To the reader: each result here is what a machine-learned model estimates the named functional would give, not a calculation or measurement. Some random noise has been added.

In this work, the trapping energy (energy released when the neutral cluster binds one more neutral interstitial) for the dopant-decorated vacancy InV in germanium with an interstitial Pt atom attached at the estimated HSE06 level is 2.8 eV.
In the case of interstitial Na held at a vacancy with three B on neighbouring lattice sites in Ge (remark: all defects neutral), the interstitial-to-cluster binding energy from estimated HSE06 is about 3.0 eV.
Note on a monovacancy with one Al and one N substituted in its first shell in germanium: total binding energy (energy released on assembling the neutral cluster from isolated neutral defects) with estimated HSE06 is 1.9 eV.
The neutral-state binding energy obtained with estimated HSE06 for a defect pair in silicon with Co at an interstitial site next to the Bi_Si substitutional defect is 0.4 eV.
With exchange and correlation described by estimated HSE06, the interstitial-to-cluster binding energy for interstitial Al attached to a vacant site bordered by four Se in substitutional positions in Ge (remark: all defects neutral) is 1.7 eV.
The entry for Ge (Fd-3m) with a substitutional O atom sitting right next to interstitial Mo records the estimated HSE06 pair stabilization energy (energy saved by combining two neutral defects into a neutral complex) as about 2.7 eV.
The estimated HSE06 result for the interstitial binding energy (relative to the existing neutral cluster and a distant neutral interstitial, positive if bound) of the defect in germanium made by adding the Zr_i defect to the Bi3V cluster is about 1.5 eV.
The entry for a single Cl interstitial bound to the vacancy-centred Bi4V cluster in Ge (Fd-3m) records the estimated HSE06 capture energy (drop in energy on adding one neutral interstitial to the neutral cluster) as 1.1 eV.
With estimated HSE06, the defect-pair binding energy (all species neutral, positive for attraction) for the 1NN complex of one Cu atom in an interstitial position with Br at a site normally held by Si in SiGe (F-43m) is 1.5 eV.
The total complex binding energy (summed formation energies of the neutral constituents minus that of the neutral cluster) for a dopant-vacancy complex of composition Al3SV in germanium, according to estimated HSE06, is about 3.8 eV.
Within the estimated HSE06 approximation, the pair stabilization energy (energy saved by combining two neutral defects into a neutral complex) for one Sb atom in place of a host Ge atom directly beside the Pd interstitial in Ge takes the value 0.3 eV.
Method: estimated HSE06; property: neutral complex binding energy; structure: the nearest-neighbour pair of a single N interstitial and the S_Si substitutional defect in silicon; value: 1.2 eV.
What does estimated HSE06 give for the binding energy of the first-neighbour pair formed by an extra S atom between lattice sites and C substituting for Si in SiGe (F-43m) (remark: all defects neutral)? about 1.1 eV.
The estimated HSE06 result for the pair binding energy (neutral charge states, negative if unbound) of the first-neighbour pair formed by the N interstitial and an extra N atom between lattice sites in germanium is 1.71 eV.
Density functional theory with estimated HSE06 puts the pair dissociation energy (energy needed to split the neutral pair into isolated neutral defects) for a pair of adjacent defects in SiGe, ordered as zinc blende (the real alloy is random) comprising Ag on the Si sublattice and a single S interstitial at 1.0 eV.
We report the estimated HSE06 pair binding strength (energy by which the neutral pair lies below its separate neutral constituents) for a pair of adjacent defects in SiGe comprising a single Se atom replacing Ge and the Li-on-Si substitution as 3.2 eV.
